Q: What does ML-DFT (r2SCAN) give for RbNaCuP in Pmmn?
A: The effective mass (holes) is 1.11 mₑ.

Task: estimate the ML-r2SCAN+rVV10 result for C20Se2F14 in P-4m2.
Answer: effective mass (holes) 4.0 mₑ

Q: What does ML-DFT (r2SCAN) give for Ba2Pd3O8 in R-3m?
A: The effective mass (holes) is 2.51 mₑ.

Q: What does ML-DFT (r2SCAN) give for Nd2CrMn2S6 in C2/m?
A: The effective mass (holes) is 1.86 mₑ.

Task: estimate the ML-r2SCAN+rVV10, without spin-orbit coupling, averaged at 300 K, over all directions result for CsYCdS3 in Cmcm.
Answer: average effective mass of holes 1.19 mₑ

Task: estimate the ML-DFT (r2SCAN) result for KHg₁₀Ru₃Pb₄Br₄O₂₀ in P6₃mc.
Answer: effective mass (holes) 7.8 mₑ

Q: What does ML-r2SCAN+rVV10 give for LiAgMgBr₄ in Imma?
A: The effective mass (holes) is 1.88 mₑ.

Q: What does ML-r2SCAN+rVV10 give for VPS₄ in P1̄?
A: The effective mass (holes) is 5.5 mₑ.

Q: What does ML-DFT (r2SCAN) give for Ca4Cu3Cd2P5 in P63/mmc?
A: The effective mass (holes) is 0.268 mₑ.

Q: What does ML-DFT (r2SCAN) give for Rb3TlF4 in Pm-3m?
A: The effective mass (holes) is 0.63 mₑ.

Task: estimate the ML-DFT (r2SCAN) result for RbLuMo₂O₈ in Cm.
Answer: effective mass (holes) 6.0 mₑ

Q: What does ML-DFT (r2SCAN) give for NaAcAs₂Te₆ in P1̄?
A: The effective mass (holes) is 0.83 mₑ.

Task: estimate the ML-DFT (r2SCAN) result for RhH₂P₃O₁₀ in P2₁/c.
Answer: effective mass (holes) 8.1 mₑ

Q: What does ML-DFT (r2SCAN) give for NaRuO₃ in R3̄?
A: The effective mass (holes) is 5.5 mₑ.

Task: estimate the ML-DFT (r2SCAN) result for Pb₆Bi₂Al₁₂O₂₇ in R3.
Answer: effective mass (holes) 5.4 mₑ

Task: estimate the ML-r2SCAN+rVV10 result for Gd₆NiCl₁₀ in P1̄.
Answer: effective mass (holes) 2.44 mₑ

Task: estimate the ML-DFT (r2SCAN) result for ZrLaPuO₆ in Pm.
Answer: effective mass (holes) 7.8 mₑ

Task: estimate the ML-DFT (r2SCAN) result for Pt(PO4)(OK) in P4/nnc.
Answer: effective mass (holes) 2.19 mₑ

Q: What does ML-r2SCAN+rVV10 give for TlC₆SF₅ in P1̄?
A: The effective mass (holes) is 3.22 mₑ.

Task: estimate the ML-DFT (r2SCAN) result for Ag₅Hg₄P₈Cl₅ in C2/m.
Answer: effective mass (holes) 1.09 mₑ

Task: estimate the ML-r2SCAN+U result for K₂NaFe₅Hg₁₀O₁₈ in P1̄.
Answer: effective mass (holes) 5.4 mₑ

Task: estimate the ML-r2SCAN+rVV10 result for K2SnCl2F2 in I4/mmm.
Answer: effective mass (holes) 0.58 mₑ

Task: estimate the ML-r2SCAN+rVV10 result for AsH₄F in R3̄.
Answer: effective mass (holes) 2.58 mₑ

Task: estimate the ML-DFT (r2SCAN) result for Na₂Sr₂TiTe₆ in C2/m.
Answer: effective mass (holes) 0.75 mₑ

Q: What does ML-DFT (r2SCAN) give for Rb₃Na₂PbF₉ in P3̄m1?
A: The effective mass (holes) is 9.0 mₑ.

Q: What does ML-r2SCAN+rVV10 give for RuBrF₆ in C2/c?
A: The effective mass (holes) is 15.6 mₑ.

Q: What does ML-r2SCAN+rVV10 give for Na2PdS2 in Cmc21?
A: The effective mass (holes) is 1.93 mₑ.

Q: What does ML-r2SCAN+rVV10 give for GeSiP₂ in Cmc2₁?
A: The effective mass (holes) is 0.45 mₑ.

Task: estimate the ML-DFT (r2SCAN) result for Zn₃TeSe₂ in Cc.
Answer: effective mass (holes) 0.59 mₑ

Task: estimate the ML-r2SCAN+rVV10 result for SrSn5Te6 in C2/m.
Answer: effective mass (holes) 0.123 mₑ

Task: estimate the ML-DFT (r2SCAN) result for Rb₂TlCa₂F₇ in I4/mmm.
Answer: effective mass (holes) 3.9 mₑ

Task: estimate the ML-r2SCAN+rVV10 result for RaBa₃Br₈ in I4/mmm.
Answer: effective mass (holes) 1.77 mₑ